Estimates, from a fitted model

NiS0.97Se0.03 is described by an ML-estimated band gap of 0.30 electronvolts.
SrV2PtO8 is described by an ML-estimated band gap of 1.70 electronvolts.
Ca3B3CI2N3 is described by an ML-estimated average atomic volume of 17.24 Å³.
YHfZrMnV is described by an ML-estimated nanoindentation hardness of 5.3 GPa.
Ba3LaIr2O9 (P6_3/mmc) is described by an ML-estimated lattice parameter of 0.5783 nm.
Ba2TiSiO6 is described by an ML-estimated band gap of 3.44 electronvolts.
TlAsSe1.6S0.4 is described by an ML-estimated effective electron mass of 0.422 m₀.
Ba3Cd3Ge4S14 is described by an ML-estimated band gap of 3.32 electronvolts.
Cd2Zr4InAg5S14 is described by an ML-estimated band gap of 1.86 electronvolts.
Mg12Mn2Zn3In2O22 is described by an ML-estimated highest phonon frequency of 673 cm-1.
Ti6AlSiN4 is described by an ML-estimated Poisson's ratio of 0.22.
YAlHgTe4 is described by an ML-estimated band gap of 1.12 electronvolts.